Machine-learning estimates

K2Sn2S3 (Fmmm) by ML-r2SCAN, quasi-harmonic to first order => average linear CTE at room temperature (r2SCAN) 28.0 ppm/°C
Nb8Ga3CuC4 (P63/mmc) by ML-r2SCAN meta-GGA => average linear thermal expansivity at room temperature 7.0 ppm/°C
Ba2PtIrO6 (P4/mmm) by ML-r2SCAN meta-GGA => average linear thermal expansivity at room temperature 10.3 ppm/°C
PmSmSc2F12 (P6322) by ML-r2SCAN, quasi-harmonic to first order => average linear CTE at room temperature (r2SCAN) 9.9 ppm/°C
mercuric selenide (F-43m) by ML-r2SCAN meta-GGA => average linear thermal expansivity at room temperature 4.9 ppm/°C
Sc6AuC4 (Cmcm) by ML-r2SCAN, quasi-harmonic to first order => average linear CTE at room temperature (r2SCAN) 8.5 ppm/°C
S4Ag3Al4C2 (P-3m1) by ML-r2SCAN, quasi-harmonic to first order => average linear CTE at room temperature (r2SCAN) 8.8 ppm/°C
Y8Cu5Pd (P4mm) by ML-r2SCAN meta-GGA => average linear thermal expansivity at room temperature 12.4 ppm/°C
Nd3ScO6 (Cmc21) by ML-r2SCAN, quasi-harmonic to first order => average linear CTE at room temperature (r2SCAN) 8.8 ppm/°C
Zn2Be5O7 (C2) by ML-r2SCAN, quasi-harmonic to first order => average linear CTE at room temperature (r2SCAN) 5.2 ppm/°C
LaFe4Ge3O12 (Cm) by ML-r2SCAN+U => average linear thermal expansivity at room temperature 6.5 ppm/°C
CrTiTaO6 (P-31c) by ML-r2SCAN+U => average linear thermal expansivity at room temperature 5.7 ppm/°C
BaCu14O8 (Pban) by ML-r2SCAN meta-GGA => average linear thermal expansivity at room temperature 6.6 ppm/°C
CoRh7 (P-6m2) by ML-r2SCAN meta-GGA => average linear thermal expansivity at room temperature 9.2 ppm/°C
K3MoO5 (I4/m) by ML-r2SCAN, quasi-harmonic to first order => average linear CTE at room temperature (r2SCAN) 24.4 ppm/°C
Ca2NiAs2 (Cmc21) by ML-r2SCAN+rVV10, quasi-harmonic to first order => average linear CTE at room temperature (r2SCAN) 13.4 ppm/°C
Ag2Al3Cu (P4mm) by ML-r2SCAN, quasi-harmonic to first order => average linear CTE at room temperature (r2SCAN) 16.8 ppm/°C
NaBe8Cu7Bi8 (F-43m) by ML-r2SCAN meta-GGA => average linear thermal expansivity at room temperature 15.2 ppm/°C
CeZr3O8 (P-1) by ML-r2SCAN, quasi-harmonic to first order => average linear CTE at room temperature (r2SCAN) 7.8 ppm/°C
NbN (P-6m2) by ML-r2SCAN meta-GGA => average linear thermal expansivity at room temperature 4.4 ppm/°C
CsCuSe4 (P212121) by ML-r2SCAN+rVV10, quasi-harmonic to first order => average linear CTE at room temperature (r2SCAN) 22.6 ppm/°C
Si3Sn2Ru2 (Pm) by ML-r2SCAN, quasi-harmonic to first order => average linear CTE at room temperature (r2SCAN) 8.4 ppm/°C
ScTiGaC (P-6m2) by ML-r2SCAN, quasi-harmonic to first order => average linear CTE at room temperature (r2SCAN) 8.8 ppm/°C
ZnAs2 (C2221) by ML-r2SCAN meta-GGA => average linear thermal expansivity at room temperature 8.6 ppm/°C
SrScZnNi5Ge3 (Pnma) by ML-r2SCAN, quasi-harmonic to first order => average linear CTE at room temperature (r2SCAN) 13.4 ppm/°C
ordered Mg0.5ZnHg0.5GaO (P-1) by ML-r2SCAN meta-GGA => average linear thermal expansivity at room temperature 17.0 ppm/°C
La5Gd3O12 (P1) by ML-r2SCAN meta-GGA => average linear thermal expansivity at room temperature 7.3 ppm/°C
Mg8ZrTi7O24 (Pmmm) by ML-r2SCAN meta-GGA => average linear thermal expansivity at room temperature 9.0 ppm/°C
K2MgPt2O6 (Fmmm) by ML-r2SCAN, quasi-harmonic to first order => average linear CTE at room temperature (r2SCAN) 11.0 ppm/°C
Ba3Hf2O7 (I4/mmm) by ML-r2SCAN, quasi-harmonic to first order => average linear CTE at room temperature (r2SCAN) 8.3 ppm/°C
Ca3Al11 (Immm) by ML-r2SCAN, quasi-harmonic to first order => average linear CTE at room temperature (r2SCAN) 16.1 ppm/°C
ordered Ca6Si0.5Ge0.5O8 (P-1) by ML-r2SCAN, quasi-harmonic to first order => average linear CTE at room temperature (r2SCAN) 11.5 ppm/°C